# A fitted model's guesses (not calculations)

We ran ML-DFT-r2SCAN on monoclinic BaEuF$_{5}$ (C2/c) (at 300 K) and found that its κ$_{L}$ (isotopically pure) is 1.62 W/(m·K). When CsTmSnSe4 (P212121) (at 300 K) is calculated with ML-r²SCAN+rVV10, the κ$_{L}$ (isotopically pure) is 0.70 W/(m·K). We ran ML-DFT-r2SCAN on monoclinic BaCa$_{2}$F$_{6}$ (C2/m) (temperature: 300) and found that its isotopically pure average lattice thermal conductivity at 300 K (r2SCAN, BTE) is 1.69 W/(m·K). We ran ML-DFT-r2SCAN on monoclinic Ga$_{2}$HfO$_{5}$ (P2$_{1}$/c) (temperature: 300) and found that its isotopically pure average lattice thermal conductivity at 300 K (r2SCAN, BTE) is 4.3 W/(m·K). When monoclinic RbV$_{3}$Mo$_{2}$O$_{14}$ (Cm) (at 300 K) is calculated with ML-DFT-r2SCAN, the κ$_{L}$ (isotopically pure) is 1.51 W/(m·K). We ran ML-DFT-r2SCAN on tetragonal NaHgZnInTe$_{4}$ (I-4) (temperature: 300) and found that its isotopically pure average lattice thermal conductivity at 300 K (r2SCAN, BTE) is 0.76 W/(m·K). We ran ML-DFT-r2SCAN on rhombohedral NaZn$_{3}$Cd$_{3}$InSe$_{8}$ (R3) (at 300 K) and found that its κ$_{L}$ (isotopically pure) is 2.67 W/(m·K). We ran ML-DFT-r2SCAN on monoclinic Al$_{2}$LuPO$_{6}$ (P2$_{1}$/c) (at 300 K) and found that its κ$_{L}$ (isotopically pure) is 6.8 W/(m·K). When monoclinic Ba$_{3}$Be$_{2}$B$_{3}$As$_{2}$P$_{5}$ (C2/m) (at 300 K) is calculated with ML-DFT-r2SCAN, the κ$_{L}$ (isotopically pure) is 3.4 W/(m·K). We ran ML-r²SCAN+rVV10 on monoclinic TcSnHgSe$_{6}$Cl$_{7}$ (P2$_{1}$/m) and found that its isotopically pure average lattice thermal conductivity at 300 K (r2SCAN, BTE) is 0.54 W/(m·K). We ran ML-DFT-r2SCAN on PdN2O6 (P-31m) (at 300 K) and found that its κ$_{L}$ (isotopically pure) is 5.6 W/(m·K). We ran ML-r²SCAN+rVV10 on Ba3OSe2 (Pnma) (at 300 K) and found that its κ$_{L}$ (isotopically pure) is 1.35 W/(m·K). When Ca6Al2Si3GeS16 (P21/c) is calculated with ML-DFT-r2SCAN, the isotopically pure average lattice thermal conductivity at 300 K (r2SCAN, BTE) is 0.81 W/(m·K). When KZn4Ge7As5P6 (C2) (temperature: 300 K) is calculated with ML-DFT-r2SCAN, the κ$_{L}$ (isotopically pure) is 3.6 W/(m·K). When orthorhombic YCuS$_{2}$ (Pnma) (at 300 K) is calculated with ML-r²SCAN+rVV10, the κ$_{L}$ (isotopically pure) is 1.87 W/(m·K). When orthorhombic Ti$_{4}$SnO$_{10}$ (Cmmm) (temperature: 300) is calculated with ML-DFT-r2SCAN, the isotopically pure average lattice thermal conductivity at 300 K (r2SCAN, BTE) is 5.9 W/(m·K).